Task: estimate the ML-GW (G0W0 from r2SCAN) result for SrPd3Ti4O12 (Im-3, No. 204).
Answer: estimated minimum vertical band gap in the presence of SOC 1.56 eV

Task: estimate the ML-r2SCAN result for AcIrZn (Imma, No. 74).
Answer: volume-normalised absorption cross-section of a small spherical particle in water over 400–700 nm 15.4 μm²/μm³

Task: estimate the ML-r2SCAN+rVV10 result for HgCdSnS4 (Imma, No. 74) (evaluated at temperature T = 300 K).
Answer: thermal-conductivity-weighted median phonon lifetime 13.4 ps

Task: estimate the ML-r2SCAN+rVV10 result for Zn2SiTe4 (I-42m, No. 121).
Answer: cohesive energy with SOC 2.77 eV/atom

Task: estimate the ML-r2SCAN result for EuAl3I3BrO4 (P4/nmm).
Answer: universal anisotropy index A^U 4.1

Q: What does ML-r2SCAN give for ZnZrTeO6 (P312, No. 149) (evaluated at temperature T = 300 K)?
A: The κ_L is 2.99 W/m-K.

Q: What does ML-r2SCAN shifted to the HSE06 gap give for LiLaW2O8 (P2/c)?
A: The ν_d is 31.5.

Task: estimate the ML-r2SCAN result for V2Zn3Al (P63/mmc, No. 194).
Answer: spin polarization of the current -12 %